Surrogate-model predictions

At the ML-estimated r2SCAN level, Cu on interstitial sites in charge state +2 in θ-Al2O3 shows a diffusion barrier of 0.32 eV.
According to ML-r2SCAN, mobile interstitial Ta [+5] in 3C-SiC has a hopping barrier for long-range diffusion of 3.25 eV.
At the ML-estimated HSE06 level, Ge interstitial in the +1 charge state in ZnS (zinc-blende) shows a long-range migration barrier of 0.7 eV.
At the ML-estimated r2SCAN level, interstitially diffusing Ga [-1] in zinc-blende InP shows a migration enthalpy of 1.02 eV.
At the ML-predicted r2SCAN level, C(i)(+2) in HfO2 (monoclinic) shows a migration enthalpy of 1.3 eV.
According to estimated r2SCAN, the Ag_Ti-V_Ti pair in rock-salt TiC has a migration barrier of 4.82 eV.
According to ML-estimated r2SCAN, Ba atom at an interstitial site in the +2 charge state in bixbyite Sc2O3 has a migration barrier of 2.09 eV.
At the ML-HSE06 level, the B_Al-V_Al pair with charge -3 in AlAs (zinc-blende) shows an activation energy for migration of 2.18 eV.
At the surrogate r2SCAN level, Y on the Zn site paired with a Zn vacancy with charge -1 in ZnSe (zinc-blende) shows a migration barrier of 1.62 eV.
At the ML-predicted HSE06 level, the +3 state of As interstitial in CaF2 (Fm-3m) (fluorite-type) shows a migration barrier of 2.09 eV.
At the estimated r2SCAN level, Ti migration by the interstitial mechanism in Si2N2O (Cmc21) (orthorhombic, charge +1) shows a migration barrier of 0.78 eV.
At the ML-estimated HSE06 level, Te substituting O and migrating via a O vacancy, q = 0 in bixbyite Y2O3 shows a long-range migration barrier of 3.17 eV.
At the estimated r2SCAN level, Ru_N + V_N complex in TaN (P-6m2) (WC-type) shows a diffusion barrier of 4.98 eV.
At the ML-predicted r2SCAN level, interstitial C carrying total charge +4 in Cu2O (cuprite) shows a migration energy of 1.08 eV.
At the ML-HSE06 level, the B interstitial, q = -1 in GaSb (zinc-blende) shows a migration barrier of 0.86 eV.
According to ML-estimated HSE06, Se migration by the interstitial mechanism in Si (Fd-3m) (diamond-cubic, charge +1) has a migration barrier of 1.46 eV.
According to ML-predicted r2SCAN, Mn migration by the interstitial mechanism in GaAs (F-43m) (zinc-blende, charge +3) has a migration barrier of 0.88 eV.
At the surrogate r2SCAN level, Ge migration by the vacancy mechanism in W (Im-3m) (bcc, on W's site, paired with a vacancy of W) shows an activation energy for migration of 2.2 eV.
According to estimated r2SCAN, vacancy-mediated Ta_Ti (V_Ti partner) with charge -3 in TiO2 (I41/amd) (anatase) has a rate-limiting migration barrier of 2.79 eV.
At the surrogate r2SCAN level, Li migration by the vacancy mechanism in NiSi2 (Fm-3m) (fluorite-type, on Si's site, paired with a vacancy of Si) shows a migration enthalpy of 1.54 eV.